Every entry in this file is a machine-learned estimate of what the listed functional would return, not a calculated or measured result. Some random noise has been added.

The ML-DFT-r2SCAN prediction for the interfacial segregation energy (energy at the preferred interface site, taking the semiconductor interior as zero) of NiSi$_2$ on Si(110) with bismuth substituting for Si at the interface (remark: an idealized interface) is -0.7 eV.
The relaxed work of separation obtained with ML-r2SCAN+rVV10 for Ru(0001) in contact with V-terminated VB$_2$(0001) across an interface containing 3.7e14 atoms/cm² of chromium (remark: this method has passed no lab check, and failed one on pairs that react) is 4.81 J m⁻².
For reference, the ML-DFT-HSE06 binding energy (positive = bound) for neutral defects for Ru on Sn's site next to interstitial Li in alpha-SnO (P4/nmm) is 1.5 eV.
Entry for the Sr_W–Cr_W center in 2H-tungsten(IV) selenide: ML-DFT-HSE06 binding energy (positive if they attract) (between neutral defects) = about 0.6 eV.
The table lists the ML-r2SCAN+rVV10 work of separation after relaxation for a layer of Pb(111) on a substrate of Si-terminated RuSi(111) with 2/3 ML of sulfur sandwiched between them (remark: this method has passed no lab check, and failed one on pairs that react) as about 0.7 J m⁻².
We report the ML-DFT-HSE06 binding energy for neutral pair from neutral constituents (positive = bound) for C on Ge's site next to Co on Si's site in zinc-blende SiGe (F-43m, an ordered alloy) as 0.4 eV.
Using ML-DFT-HSE06, we find that the pairing energy (positive if bound) for neutral defects for the Mn(Ge)–Al(Ge) complex in zincblende SiGe (F4̄3m, long-range-ordered alloy) is 0.7 eV.
Method: ML-r2SCAN+rVV10; property: relaxed work of separation (impurity left on the energetically preferred surface); structure: Au(001) on IrO$_2$(100) with 4.7 atoms/nm² of titanium between them (remark: this method has passed no lab check, and failed one on pairs that react); value: 1.78 J m⁻².
In ML-r2SCAN+rVV10, the relaxed work of separation associated with the interface between Cu(111) and YTaO$_4$(010) containing 1.3e15 atoms/cm² of sulfur (remark: this method failed a lab check: a work of adhesion's change between two substrates) is about 0.35 J m⁻².
Method: ML-r2SCAN+rVV10; property: relaxed film-substrate work of separation; structure: Si-terminated La$_2$SiO$_5$(010) coated with CuAu(101), with 3.2 zirconium atoms per square nanometre at the boundary (remark: this method failed a lab check: a work of adhesion's change between two substrates); value: about 1.7 J m⁻².
Evaluating the segregation energy (energy change on moving the dopant from inside the semiconductor to its most stable interface site) for an extra hafnium atom between lattice sites at the boundary between Si(110) and a film of EuSi$_2$ (ThSi2 type) (remark: an idealized interface) with ML-DFT-r2SCAN gives -3.2 eV.
For Ir(111) on ZnGa$_2$O$_4$(001) with an amount of carbon equivalent to 0.38 ML trapped beneath the film (remark: this method failed a lab check: a work of adhesion's change between two substrates), the interfacial work of separation (both surfaces relaxed, impurity retained by the one that binds it more strongly) at the ML-r2SCAN+rVV10 level of theory is about 0.8 J m⁻².
Q: What is the ML-DFT-HSE06 interstitial trapping energy (energy before capture minus energy after, neutral charge states throughout) for an extra nickel atom between lattice sites trapped by a single As3V defect in diamond-cubic Ge (Fd-3m)? A: 2.5 eV.
What does ML-DFT-r2SCAN give for the interface segregation energy (lowest-energy interface site minus semiconductor bulk site) of the AuCu/Si(001) interface with an interstitial tungsten atom (remark: an idealized interface)? -1.24 eV.
In ML-DFT-HSE06, the binding energy of the complex (> 0 is attractive) for neutral pair from neutral constituents associated with the N–Pt complex (N$_{\mathrm{O}}$–Pt$_{\mathrm{i}}$) in A-La$_2$O$_3$ is 3.34 eV.
ML-DFT-HSE06 predicts the association energy for neutral pair from neutral constituents (positive if bound) for nickel at a substitutional site next to the hafnium interstitial in Ge (germanium) to be 2.1 eV.
The binding energy of the complex (neutral pair from neutral constituents, > 0 is attractive) obtained with ML-DFT-HSE06 for a defect pair of substitutional Sn and substitutional S in Ge (germanium) is 0.4 eV.
The ML-DFT-r2SCAN prediction for the interfacial work of separation (both surfaces relaxed, impurity retained by the one that binds it more strongly) of the Ag(111)/rutile-type GeO$_2$(101) stack with carbon impurities at 1.3e15 cm⁻² between the layers (remark: not checked against measurements) is 0.2 J m⁻².
